Formula; Method; Remark; Unrelaxed W_ad [J/m^2]
largely disordered AlIr on amorphous HfO2 with 2 O/nm² between them; ML-r2SCAN meta-GGA; a learned potential made the glass; 3.90
crystalline W3Tc on amorphous ZrO2 with 4.5 O/nm² between them; ML-r2SCAN meta-GGA; a learned potential made the glass; 3.23
Ba3Tc on amorphous HfO2; ML-r2SCAN meta-GGA; a learned potential made the glass; 2.45
Au3Ta on amorphous SiO2; ML-r2SCAN meta-GGA; a learned potential made the glass; 0.12
Rh3Ni on a-SiO2; ML-r2SCAN meta-GGA; a learned potential made the glass; 0.69
CoAu on amorphous HfSiO4; ML-r2SCAN meta-GGA; a learned potential made the glass; 0.34
Ta3V on a-SiO2; ML-r2SCAN meta-GGA; a learned potential made the glass; 2.53
PbTa on a-HfO2, interfacial oxygen 4.5 nm⁻²; ML-r2SCAN meta-GGA; a learned potential made the glass; 2.03
Bi3Zr on a-ZrO2, interfacial oxygen 2 nm⁻²; ML-r2SCAN meta-GGA; a learned potential made the glass; 2.28
crystalline W3TiN4 on a-SiO2; ML-r2SCAN meta-GGA; a learned potential made the glass; 0.68
Cr3Ta on a-ZrO2, interfacial oxygen 7 nm⁻²; ML-r2SCAN meta-GGA; a learned potential made the glass; 3.02
MgPt on a-HfSiO4; ML-r2SCAN meta-GGA; a learned potential made the glass; 1.54
Tl3Pt on a-HfO2; ML-r2SCAN meta-GGA; a learned potential made the glass; 0.33
CoTi on a-HfO2, interfacial oxygen 4.5 nm⁻²; ML-r2SCAN meta-GGA; a learned potential made the glass; 3.73
crystalline Ta3Ni on a-Al2O3; ML-r2SCAN meta-GGA; a learned potential made the glass; 3.27
crystalline Nb3AlN4 on amorphous Al2O3 with 7 O/nm² between them; ML-r2SCAN meta-GGA; a learned potential made the glass; 4.12
Mo3Cu on amorphous ZrO2 with 7 O/nm² between them; ML-r2SCAN meta-GGA; a learned potential made the glass; 2.75
V3Tc on a-HfO2; ML-r2SCAN meta-GGA; a learned potential made the glass; 3.23
Lu3Os on amorphous ZrO2; ML-r2SCAN meta-GGA; a learned potential made the glass; 4.20
crystalline CuZn on a-ZrO2, interfacial oxygen 2 nm⁻²; ML-r2SCAN meta-GGA; a learned potential made the glass; 2.08
Cu3Be on amorphous HfSiO4 with 2 O/nm² between them; ML-r2SCAN meta-GGA; a learned potential made the glass; 1.68
MgAl on a-ZrO2; ML-r2SCAN meta-GGA; a learned potential made the glass; 2.06
crystalline Nb3Hf on amorphous Al2O3 with 4.5 O/nm² between them; ML-r2SCAN meta-GGA; a learned potential made the glass; 2.27
AgCa on a-ZrO2, interfacial oxygen 2 nm⁻²; ML-r2SCAN meta-GGA; a learned potential made the glass; 3.10
crystalline MoScN2 on amorphous HfO2 with 4.5 O/nm² between them; ML-r2SCAN meta-GGA; a learned potential made the glass; 4.42
crystalline AgTi on a-Al2O3; ML-r2SCAN meta-GGA; a learned potential made the glass; 2.37
Cr3Ag on a-Al2O3; ML-r2SCAN meta-GGA; a learned potential made the glass; 0.92
largely disordered SrZr on a-HfSiO4; ML-r2SCAN meta-GGA; a learned potential made the glass; 3.07
Cr3Ca on a-HfO2; ML-r2SCAN meta-GGA; a learned potential made the glass; 2.87
Bi3Mn on amorphous Al2O3; ML-r2SCAN meta-GGA; a learned potential made the glass; 0.16
Ni3Tc on amorphous ZrO2 with 2 O/nm² between them; ML-r2SCAN meta-GGA; a learned potential made the glass; 2.47
largely disordered Zr3Pt on amorphous Al2O3; ML-r2SCAN meta-GGA; a learned potential made the glass; 3.88